Crystal, Space group, Case, Method, Remark, Result
MgO10P2V2, "P-1, No. 2", -, ML-r2SCAN+U and HSE06, -, ε_∞ 3.45
AgGaP2Se6, P-31c, F on Se's site, ML-HSE06, further charges may be stable, E(+/0) - E_VBM 0.75 eV